Machine-learning estimates, not calculations

compound & functional & remark & work of separation [J/m²] \\
\hline
ZrRu(110) [Pm-3m] deposited on SnO2(100) [P42/mnm] & ML-estimated r2SCAN+rVV10 & this method failed a lab check: work of separation & 4.44 \\
Zr-terminated SrZrO3(101) covered by La(111) & ML-estimated r2SCAN+rVV10 & this method failed a lab check: a work of adhesion's change between two substrates & 1.71 \\
PtTe(0001) [R-3m] deposited on CuAl(10-1) [C2/m] & ML-estimated r2SCAN+rVV10 & - & 1.03 \\
MgB2(10-11) [P6/mmm] deposited on MgPd(110) [Pm-3m] & ML-estimated r2SCAN+rVV10 & - & 2.45 \\